Machine-learning estimates (not calculations)

crystal & symmetry & case & theory & remark & ionisation energy [eV] \\
\hline
CaSiSeO6 & P6322 & (10-10) surface & ML-r2SCAN & - & 7.37 \\
(100) Ca3Zr2O7 surface & I4/mmm & - & ML-r2SCAN+rVV10 & - & 4.91 \\
(10-1) TeCr4O14 surface & P2_1/c & - & ML-r2SCAN+rVV10 & - & 8.42 \\
(100) Ba2La2MgTe2O12 surface & C2 & - & ML-r2SCAN & - & 4.85 \\
(11-3) YTa3N6 surface & P2_1/m & - & ML-r2SCAN & - & 5.44 \\
TiO2 & Pmmn & (100) surface & ML-r2SCAN & - & 7.99 \\
(11-2) NbSbO5 surface & C2/c & - & ML-r2SCAN+rVV10 & - & 7.48 \\
(010) Lu2HfSnTe6 surface & Pmc2_1 & - & ML-r2SCAN+rVV10 & - & 5.00 \\
(11-2) K3LaTe2As2O12 surface & C2/c & - & ML-r2SCAN & - & 5.77 \\
(111) Ag2CdHfTe2S2 surface & C2 & - & ML-r2SCAN+rVV10 & - & 5.56 \\
(001) La2RhFeO6 surface & P2_1/c & - & ML-r2SCAN & - & 3.79 \\
(114) SiBAs surface & Imm2 & - & ML-r2SCAN & - & 5.10 \\
ZnMg4O5 & I4/m & (001) surface & ML-r2SCAN+U & - & 5.17 \\
VSeI & P21/m & (001) surface & ML-r2SCAN+rVV10 & - & 5.43 \\
Tm2O2(CO3) & Cmcm & (111) surface plane & ML-r2SCAN+rVV10 & 4f levels left out & 6.47 \\
(11-1) Rb3SmF6 surface & P2_1/c & - & ML-r2SCAN & 4f levels left out & 6.86 \\